ML-r2SCAN+rVV10 predicts that bilayer CrTe₂ (remark: this method failed a lab check) has a work of separation of 0.51 J m-2.

ML-r2SCAN+rVV10 gives bilayer TaFeTe₄ (remark: this method failed a lab check) a work of separation of 0.36 J m-2.

ML-r2SCAN+rVV10 gives bilayer CdBr2 (remark: this method failed a lab check) a work of separation of 0.18 J m-2.

ML-r2SCAN+rVV10 gives bilayer TaRuTe₄ (remark: this method failed a lab check) a work of separation of 0.36 J m-2.

ML-r2SCAN+rVV10 predicts that bilayer Sr₂NiO₂Br₂ (remark: this method failed a lab check) has a work of separation of 0.31 J m-2.

ML-r2SCAN+rVV10 predicts that bilayer AgInP₂Se₆ (remark: this method failed a lab check) has a work of separation of 0.27 J m-2.

ML-r2SCAN+rVV10 predicts that bilayer CrAgP2S6 (remark: this method failed a lab check) has a work of separation of 0.25 J m-2.

ML-r2SCAN+rVV10 predicts that bilayer MnC2N2S2 (remark: this method failed a lab check) has a work of separation of 0.22 J m-2.